ML estimates for real and hypothetical materials (not calculations)

With ML-r2SCAN+rVV10 with HSE06 band edges, we obtain for BaO(110) with a CoAl(110) overlayer a ΦBn of 0.6 eV. With ML-DFT-HSE06, we obtain for LaY15Ir8O25 (C2) an estimated Eg of 0.5 eV. Calculations on CrSnTe (P3m1) with ML-r2SCAN+rVV10 yield a shear modulus G of 19 GPa. Calculations on Al6La3Li6Pt5Rh7 (R-3m) with ML-DFT-r2SCAN yield a room-temperature resistivity of 25 uOhm cm. Calculations on CaZrO3(001) with a Pb(111) overlayer with ML-r2SCAN+rVV10 with HSE06 band edges yield a ΦBn of 1.9 eV. With ML-HSE06 + spin-orbit coupling, we obtain for In0.75Al0.25As0.5P0.5/GaSb0.125As0.875, pseudomorphic on InP(001) (remark: this method failed a lab check) a ΔEv (first layer relative to the second layer) of -0.6 eV. With ML-DFT-r2SCAN, we obtain for neutral V_Nb in Fe7Nb2Ta4 (P1) (Nb-rich) a defect formation energy of 2.7 eV. With ML-DFT-r2SCAN, we obtain for the (1-21) face of Na13Si2 (P-1) a surface energy σ of 0.3 J m⁻².